# Output of a DFT surrogate for known or invented materials (not calculations)

Calculations on C₄H₁₂N₄O₆ (C2/c) with ML-HSE yield a predicted band gap of 5.7 eV. Calculations on a lead vacancy defect in O₄PbSn (I4₁/a) with ML-HSE (remark: further charges may be stable) yield a (0/−1) thermodynamic transition level above the valence band edge of 1.6 eV. With ML-HSE06 + SOC, we obtain for In0.8125Ga0.1875As/InAs0.0625P0.9375 on InAs(001) (remark: this method failed a lab check) a VBM of In₀.₈₁₂₅Ga₀.₁₈₇₅As relative to InAs₀.₀₆₂₅P₀.₉₃₇₅ of 0.3 eV. With ML-HSE, we obtain for a sulfur vacancy defect in Cd₃S₂Se (Cmc2₁) (remark: further charges may be stable) a (+1/0) thermodynamic transition level above the valence band edge of 1.3 eV. With ML-r²SCAN, we obtain for MgNi₆Si₆ (P6/mmm) a formation energy from the elements of -0.4 eV per atom. Calculations on MoNbTi (P3m1) with ML-r²SCAN yield a bulk modulus B0 of 176 GPa. Calculations on amorphous Si68P23La9 oxide with ML-r²SCAN (remark: a learned potential made the glass) yield a static dielectric constant of 5.1. Calculations on the Sb₂SeO₂ bilayer with ML-r2SCAN+rVV10 (remark: this method failed a lab check) yield an interlayer separation energy of 0.38 J m⁻². With ML-HSE, we obtain for GeNiTe (Pmn2₁) a predicted band gap of 0.0 eV. With ML-r2SCAN+U, we obtain for AlBi₂GaO₆ (R3) a shear modulus G of 55 GPa. Calculations on Sr3CaP2N6 (P-3m1) with ML-HSE yield a predicted band gap of 2.1 eV. With ML-r²SCAN, we obtain for VFeP4 (Cm) a Drude plasma frequency of 1.6 eV. With ML-r2SCAN and r2SCAN+rVV10, we obtain for InS₂Tl₃ (P31m) an εs of 28. Calculations on a (100)-oriented surface of Ga₄Mg₃NaO₂₇Re₄ (Pmc2₁) with ML-r²SCAN yield a specific surface energy of 0.6 J m⁻². Calculations on CoSi₄Zr₃ (Pmmm) with ML-r²SCAN yield a shear modulus G of 98 GPa. Calculations on B₆Ta₂Tm (P6/mmm) with ML-r²SCAN yield a Drude plasma frequency of 6.4 eV.